ML-r²SCAN gives Sr$_4$Ca$_3$Pd$_2$ [C2/m] a modulus of elasticity in shear of 10 GPa.